* SiVTe6 (40-1) (space group C2/m): ML-r²SCAN+D4 work function 4.74 eV
* SnSb2 (101) (space group P4/nmm): ML-r²SCAN+rVV10 work function 4.43 eV
* NiInLu (101) (space group P1): ML-r²SCAN work function 3.73 eV
* Y3Ta2K (100) (space group Immm): ML-r²SCAN+rVV10 work function 2.55 eV
* Cu2Ru (013) (space group Immm): ML-r²SCAN work function 4.83 eV
* Pt3Ni2 (103) (space group I4/mmm): ML-r²SCAN work function 4.97 eV
* Al3GaGe3Pt4S (100) (space group P213): ML-r²SCAN work function 4.68 eV
* Hf2Si (space group I4/mcm), (001) surface: ML-r²SCAN work function 4.49 eV
* La3Al2B6Ir9 (10-10) (space group P6/mmm): ML-r²SCAN work function 3.75 eV
* Bi2AgPt (0001) (space group P-3m1): ML-r²SCAN work function 3.97 eV
* Be2NiCo (100) (space group Fm-3m): ML-r²SCAN work function 4.38 eV
* Hg2Sn3Ho7 (010) (space group Cmmm): ML-r²SCAN work function 3.54 eV